compound & space group & functional & zero-frequency electronic refractive index \\
\hline
Cs₄Br₃F & Cmmm & ML-r2SCAN+rVV10 shifted to the HSE06 gap & 1.61 \\
Na₇O₂I₂Cl & R3 & ML-r2SCAN+rVV10 shifted to the HSE06 gap & 1.73 \\
Cs₂PaI₄Cl₂ & C2/m & ML-r2SCAN+rVV10 shifted to the HSE06 gap & 1.82 \\
NaNb3I8 & Cmce & ML-r2SCAN shifted to the HSE06 gap & 2.74 \\
BaCu₂F₈ & C2/m & ML-r2SCAN shifted to the HSE06 gap & 1.72 \\
NaHgF3 & Pm-3m & ML-r2SCAN shifted to the HSE06 gap & 1.574 \\
CuH₁₂C₁₄N₇ & Pbam & ML-r2SCAN+rVV10 shifted to the HSE06 gap & 1.74 \\
Sr(OH)₂ & P2₁/c & ML-r2SCAN shifted to the HSE06 gap & 1.63 \\
BaPrAuTe2S & Cmcm & ML-r2SCAN+rVV10 shifted to the HSE06 gap & 2.89 \\
C₈H₁₀CuNS & R3 & ML-r2SCAN+rVV10 shifted to the HSE06 gap & 1.89 \\
Na₂LiPSe₄ & I-4 & ML-r2SCAN+rVV10 shifted to the HSE06 gap & 2.20 \\
Gd₄N₂O₃ & C2/m & ML-r2SCAN shifted to the HSE06 gap & 2.26 \\
Al₂O₂Se & P-3m1 & ML-r2SCAN shifted to the HSE06 gap & 2.12 \\
Sn4H16Br2CuN4O8 & P-1 & ML-r2SCAN+rVV10 shifted to the HSE06 gap & 1.81 \\
In2O(AsO4) & P-1 & ML-r2SCAN shifted to the HSE06 gap & 2.00 \\
Ba₂SnTe₂S₂ & R3 & ML-r2SCAN+rVV10 shifted to the HSE06 gap & 2.53 \\
Na₄Sn₃H₅O₃F₅ & C2/c & ML-r2SCAN shifted to the HSE06 gap & 1.70 \\
Cs4PuSi2Br16 & P-1 & ML-r2SCAN+rVV10 shifted to the HSE06 gap & 1.87 \\
NaTl(SO₄)₂ & C2/m & ML-r2SCAN shifted to the HSE06 gap & 1.68 \\
Au₁₁H₂₀Br₂IrN₂ & Cc & ML-r2SCAN+rVV10 shifted to the HSE06 gap & 2.70 \\
C₂₄H₃₂Br₂N₄O₆ & P-1 & ML-r2SCAN+rVV10 shifted to the HSE06 gap & 1.73 \\
Hf(CO3)2 & C2/c & ML-r2SCAN shifted to the HSE06 gap & 1.73 \\
Nd2Si2O7 & P21 & ML-r2SCAN shifted to the HSE06 gap & 1.78 \\
RbCaAsO₄ & P2₁/m & ML-r2SCAN shifted to the HSE06 gap & 1.63 \\